ML estimates for possibly hypothetical materials:

ML-r2SCAN+rVV10 gives La4IrPSe2 [P2/m, No. 10] a real permittivity ε′ at 633 nm of 10.3.

ML-r2SCAN predicts that ErAgGe [I4/mcm, No. 140] has a real permittivity ε′ at 633 nm of 10.0.

ML-r2SCAN gives Ti5Nb2Al2 [C2/m, No. 12] a real permittivity ε′ at 633 nm of -1.1.

ML-r2SCAN predicts that MgNb3Sn6Pt3 [Pmmn, No. 59] has a real permittivity ε′ at 633 nm of 8.2.

ML-r2SCAN gives Ba3Sr3Mg4Sc2Zn6 [F222, No. 22] a real permittivity ε′ at 633 nm of -7.8.

ML-r2SCAN gives IrAuP4 [I4/mcm, No. 140] a real permittivity ε′ at 633 nm of 12.4.

ML-r2SCAN predicts that Ca2ScIr4Sb3 [P-4m2] has a real permittivity ε′ at 633 nm of 4.0.

ML-r2SCAN predicts that CaAg3Zn2 [Cmcm, No. 63] has a real permittivity ε′ at 633 nm of -15.8.

ML-r2SCAN gives Na4Ag5SnAu4 [Cm, No. 8] a real permittivity ε′ at 633 nm of -11.9.

ML-r2SCAN gives La4Hf3Ti6Ga3Si2 [P-62m] a real permittivity ε′ at 633 nm of -0.4.

ML-r2SCAN predicts that Tb2PdGa2 [C2/m, No. 12] has a real permittivity ε′ at 633 nm of -4.9.

ML-r2SCAN gives SrCu2Be [Cmcm, No. 63] a real permittivity ε′ at 633 nm of -10.6.

ML-r2SCAN predicts that Ba6Sm3Sn4Pt3Au3 [P21/m, No. 11] has a real permittivity ε′ at 633 nm of 2.3.

ML-r2SCAN predicts that Mn5Ga4Al [P4/mmm, No. 123] has a real permittivity ε′ at 633 nm of 1.9.

ML-r2SCAN predicts that Zr3Rh4Ge2Si2 [Immm, No. 71] has a real permittivity ε′ at 633 nm of 6.9.

ML-r2SCAN gives La6AgIn5 [Cmmm, No. 65] a real permittivity ε′ at 633 nm of -3.0.